# Values estimated by a neural network (not simulated directly)

ML-r²SCAN run on Ga3B3N2O6 (#38) finished: 12 component of the elastic stiffness tensor in Voigt notation = 79 GPa
ML-r²SCAN run on ZnSr2 (Cmcm) finished: C_abs/V of a small sphere in water (400–700 nm) = 54.1 μm²/μm³
ML-r²SCAN run on Sr5Al2GaGe3 (Pmm2) finished: density of states at the Fermi level = 0.297 per eV per atom
ML-r²SCAN run on CuCaCdCl4 (#62) finished: magnetic moment per atom = 0.000 μ_B/atom